Predictions of a model fitted to DFT for real and hypothetical materials (not first-principles results)

orthorhombic BaFe2OSe2 (021) [Pmmn] (from the bulk band edges) was studied in ML-r2SCAN, where its VBM depth below vacuum equals 4.19 eV.
Within ML-r2SCAN, tetragonal CaCdSi2P4 [I-4] is found to have a rigidity modulus of 22.6 GPa.